Surrogate-model predictions

compound & space group & system & functional & result \\
\hline
wurtzite GaN & P63mc & La_Ga–V_N complex & ML-DFT-HSE06 & binding energy (positive if they attract) (La_Ga(0) + v_N(0) → La_Ga–v_N(0)) 1.31 eV \\
CuAu-I ordered InGaAs2 & - & Hf_Ga–Te_As complex, modeled as an ordered alloy & estimated DFT-HSE06 & binding energy (positive if they attract) (Hf_Ga(+1) + Te_As(+1) → Hf_Ga–Te_As(+2)) -0.34 eV \\
wurtzite ZnO & P63mc & As_O–Nb_Zn complex & estimated DFT-HSE06 & binding energy (positive if they attract) (As_O(0) + Nb_Zn(+3) → As_O–Nb_Zn(+3)) 0.73 eV \\
monoclinic ZrO2 & P21/c & vacancy of Zr next to interstitial F & estimated DFT-HSE06 & binding energy (positive if they attract) (v_Zr(-2) + F_i(-1) → v_Zr–F_i(-3)) 1.5 eV \\
zinc-blende CdTe & F-43m & Se_Te–Si_Cd complex & ML-predicted DFT-HSE06 & binding energy (positive if they attract) (between neutral defects) 0.34 eV \\
c-Si & - & C_Si–O_Si complex & surrogate DFT-HSE06 & binding energy (positive if they attract) (C_Si(0) + O_Si(0) → C_Si–O_Si(0)) 1.15 eV \\
alpha-quartz GeO2 & P3121 & C_O–Te_O complex & surrogate DFT-HSE06 & binding energy (positive if they attract) (C_O(+2) + Te_O(+2) → C_O–Te_O(+4)) 0.59 eV \\
HfO2 & Pca21 & Li_Hf–P_Hf complex & surrogate DFT-HSE06 & binding energy (positive if they attract) (between neutral defects) 4.47 eV \\
β-Si3N4 & - & Fe_Si–Mg_Si complex & estimated DFT-HSE06 & binding energy (positive if they attract) (Fe_Si(-2) + Mg_Si(-2) → Fe_Si–Mg_Si(-4)) -1.99 eV \\
α-quartz SiO2 & - & Re_Si–Sn_Si complex & surrogate DFT-HSE06 & binding energy (positive if they attract) (between neutral defects) 0.3 eV \\
2H-MoS2 & P63/mmc & P_Mo–Si_Mo complex & estimated DFT-HSE06 & binding energy (positive if they attract) (P_Mo(0) + Si_Mo(0) → P_Mo–Si_Mo(0)) 0.33 eV \\
wurtzite AlN & - & Be_Al–Sr_Al complex & ML-DFT-HSE06 & binding energy (positive if they attract) (between neutral defects) 1.14 eV \\
zinc-blende InP & F-43m & Cu_In–Lu_In complex & surrogate DFT-HSE06 & binding energy (positive if they attract) (between neutral defects) 0.11 eV \\
α-SnO & P4/nmm & P on Sn's site next to interstitial H & surrogate DFT-HSE06 & binding energy (positive if they attract) (between neutral defects) 1.39 eV \\
anatase TiO2 & I41/amd & In on Ti's site next to Nb on Ti's site & estimated DFT-HSE06 & binding energy (positive if they attract) (In_Ti(-1) + Nb_Ti(+1) → In_Ti–Nb_Ti(0)) 0.09 eV \\
HfZrO4 & Pc & Al_Hf–Be_Hf complex, modeled as an ordered alloy & surrogate DFT-HSE06 & binding energy (positive if they attract) (Fermi level at mid-gap) 0.11 eV \\
α-Al2O3 & R-3c & Ni on Al's site next to interstitial N & estimated DFT-HSE06 & binding energy (positive if they attract) (Ni_Al(+1) + N_i(+2) → Ni_Al–N_i(+3)) -0.03 eV \\
3C-SiC & F-43m & P_Si–Mn_i complex & surrogate DFT-HSE06 & binding energy (positive if they attract) (P_Si(+1) + Mn_i(+1) → P_Si–Mn_i(+2)) -0.3 eV \\
h-BN & P63/mmc & Ca_B–Fe_B complex & ML-estimated DFT-HSE06 & binding energy (positive if they attract) (Ca_B(0) + Fe_B(0) → Ca_B–Fe_B(0)) 1.14 eV \\
CaF2 & Fm-3m & Cl on F's site next to W on Ca's site & ML-estimated DFT-HSE06 & binding energy (positive if they attract) (Cl_F(+2) + W_Ca(+2) → Cl_F–W_Ca(+4)) -1.01 eV \\
2H-WSe2 & P63/mmc & P_W–Fe_i complex & surrogate DFT-HSE06 & binding energy (positive if they attract) (between neutral defects) 1.76 eV \\
zinc-blende GaAs & - & In_Ga–Sr_Ga complex & ML-DFT-HSE06 & binding energy (positive if they attract) (Fermi level at mid-gap) -0.03 eV \\
rhombohedral LaAlO3 & R-3c & N on O's site next to W on La's site & ML-DFT-HSE06 & binding energy (positive if they attract) (Fermi level at mid-gap) 1.35 eV \\
zinc-blende GaP & - & Ti_Ga–Cu_i complex & ML-predicted DFT-HSE06 & binding energy (positive if they attract) (Ti_Ga(0) + Cu_i(+1) → Ti_Ga–Cu_i(+1)) 0.33 eV \\